Estimates for ideal, clean interfaces

α-W (110) covered by cubic Laves phase YPt<sub>2</sub> (100)
functional: estimated r2SCAN+rVV10
work of separation: 4.18 J/m^2

P63/mmc Nd(0001) on P63/mmc Tm(0001)
functional: estimated r2SCAN+rVV10
work of separation: 2.17 J/m^2

perovskite CaSnO<sub>3</sub> (010) covered by orthorhombic Cr<sub>3</sub>C<sub>2</sub> (001)
functional: estimated r2SCAN+rVV10
remark: this method failed a lab check: work of separation
work of separation: 3 J/m^2

cubic CsF (110) covered by trigonal Ta<sub>2</sub>C (01-11)
functional: estimated r2SCAN+rVV10
remark: this method failed a lab check: work of separation
work of separation: 0.81 J/m^2

Cmcm FeAl6(100) on Pm-3m Ni3Ge(110)
functional: estimated r2SCAN+rVV10
work of separation: 4.81 J/m^2

Pnma SrNbO3(010) on Fm-3m NaBr(100)
functional: estimated r2SCAN+rVV10
remark: this method failed a lab check: work of separation
work of separation: 1.05 J/m^2

C2/m Nb2Se(100) on Im-3m Fe(110)
functional: estimated r2SCAN+rVV10
work of separation: 3.02 J/m^2

tetragonal CoSn<sub>2</sub> (110) covered by cubic HfRu (110)
functional: estimated r2SCAN+rVV10
work of separation: 2.94 J/m^2

rhombohedral RbTbS<sub>2</sub> (10-14) covered by monoclinic In<sub>6</sub>S<sub>7</sub> (001)
functional: estimated r2SCAN+rVV10
work of separation: 0.7 J/m^2

film of Pb (001) on ruthenium diboride-structured OsB<sub>2</sub> (210)
functional: estimated r2SCAN+rVV10
remark: this method has passed no lab check, and failed one on pairs that react
work of separation: 1.54 J/m^2

cubic KZnF<sub>3</sub> (110) covered by orthorhombic SrHfO<sub>3</sub> (010)
functional: estimated r2SCAN+rVV10
work of separation: 1.01 J/m^2

hexagonal CdS (10-10) covered by cubic CdTe (100)
functional: estimated r2SCAN+rVV10
work of separation: 0.46 J/m^2